ML estimates for materials that may not exist (not simulated directly)

(102)-oriented YCu6Si2 surface [#123] by ML-r²SCAN → surface energy 1.53 J/m²
Pmmn Cu3Al(021) on P-3m1 Ge2Sb2S5(0001) by ML-r2SCAN+rVV10 with HSE06 band edges (remark: this method failed a lab check) → electron barrier 0.13 eV
(11-20)-oriented ZnGaN2 surface [#160] by ML-r²SCAN → work function 5.35 eV
Ti2ZrN3 [#12] by ML-r²SCAN → shear modulus 177 GPa
ReO3 on Si(001), with segregated Pt by ML-r²SCAN → interface energy -2.44 J/m²
Ba2CdSi2O7 [#120] by ML-r²SCAN → static dielectric constant 8.9
Hg5Tl7 [#12] by ML-r2SCAN+rVV10 → formation energy 0.01 eV per atom
a-As44Te44S12 by ML-r2SCAN+D3 (remark: a learned potential made the glass) → predicted gap without tail states 1.12 eV